Task: estimate the ML-r2SCAN result for a neutral O vacancy (Vac(O)) in KMg2V4Pd8O24 (P2/m) (O-rich).
Answer: defect formation enthalpy ΔHf 1.49 eV

Task: estimate the ML-r2SCAN result for a neutral Cu vacancy (VCu) in CuPdS2 (C2/m) (Cu-rich).
Answer: defect formation enthalpy ΔHf 0.94 eV

Q: What does ML-r2SCAN give for a neutral Co vacancy (VCo) in MnCo2Sn3 (Cmmm) (Co-rich)?
A: The defect formation enthalpy ΔHf is 0.25 eV.

Q: What does ML-r2SCAN give for a neutral N vacancy (VN) in ZnBeGe2N4 (I-42m) (N-rich)?
A: The defect formation enthalpy ΔHf is 3.24 eV.

Task: estimate the ML-r2SCAN result for a neutral O vacancy (VO) in Ba2CoNbO6 (Fm-3m) (O-rich).
Answer: defect formation enthalpy ΔHf 3.75 eV

Task: estimate the ML-r2SCAN+rVV10 result for a neutral Mn vacancy (VMn) in C4H20MnAs4Te2 (C2/c) (Mn-rich).
Answer: defect formation enthalpy ΔHf 2.28 eV

Task: estimate the ML-r2SCAN+rVV10 result for a neutral O vacancy in Sc2GeO4 (C2/m) (O-rich).
Answer: defect formation enthalpy ΔHf 5.42 eV

Q: What does ML-r2SCAN give for a neutral Mg vacancy (VMg) in Mg3GeS4 (I-42m) (Mg-rich)?
A: The defect formation enthalpy ΔHf is 3.56 eV.

Task: estimate the ML-r2SCAN result for a neutral O vacancy (VO) in MgNi2O4 (P-1) (O-rich).
Answer: defect formation enthalpy ΔHf 2.15 eV

Q: What does ML-r2SCAN give for a neutral Ru vacancy (VRu) in HfCoRuGa (F-43m) (Ru-rich)?
A: The defect formation enthalpy ΔHf is 1.21 eV.

Task: estimate the ML-r2SCAN result for a neutral O vacancy (VO) in Ba2CaO4 (I4/mmm) (O-rich).
Answer: defect formation enthalpy ΔHf 0.19 eV

Task: estimate the ML-r2SCAN result for a neutral Cu vacancy (VCu) in N3Cu (I-43m) (Cu-rich).
Answer: defect formation enthalpy ΔHf 0.26 eV